Estimates for ideal, clean interfaces

ML-estimated r²SCAN+rVV10 predicts that rubidium azide (001) on a platinum diarsenide (100) substrate has an interfacial work of separation of 0.59 J m⁻².